# Learned estimates of DFT results for possibly hypothetical materials (not first-principles results)

formula  space group  method  ε$_{∞}$
ZnSi3ON4  C2/m  ML-HSE06  3.6